# Learned estimates of DFT results for materials that may not exist

Task: estimate the ML-r2SCAN result for La₂CaPdO₆ (lanthanum calcium palladium oxide) (P4₂/m, No. 84).
Answer: κ_L (avg., isotopically pure, 300 K, r2SCAN-BTE) 4.5 W/(m K)

Task: estimate the ML-r2SCAN result for the (100) facet of Mg₄Ga₆O₁₂(O₂) (Fmm2, No. 42).
Answer: surface energy γ 1.09 J m-2

Q: What does ML-r²SCAN+rVV10 with HSE06 band edges give for Fm-3m NdS(100) on I-42m Cu2HgSiTe4(001) (remark: this method failed a lab check; 4f levels left out)?
A: The φ_Bn is 0.15 eV.

Task: estimate the ML-r2SCAN result for the (100) Ca₃Ta₄O₁₂F₂ surface (C2/c, No. 15).
Answer: valence band maximum below the vacuum level 7.13 eV